Neural-network predictions for possibly hypothetical materials

We ran ML-HSE06 + spin-orbit coupling on AlAs0.6875P0.3125/Al0.25Ga0.75As0.8125P0.1875 on GaAs(001) (remark: this method failed a lab check) and found that its band offset VBM(AlAs0.6875P0.3125) − VBM(Al0.25Ga0.75As0.8125P0.1875) is -0.49 eV.
When the In0.375Ga0.625As0.8125Sb0.1875/InxGa1−xAs (x = 0.6875) heterojunction on Ge(110) is calculated with ML-HSE06 + spin-orbit coupling (remark: this method failed a lab check), the band offset CBM(In0.6875Ga0.3125As) − CBM(In0.375Ga0.625As0.8125Sb0.1875) is -0.22 eV.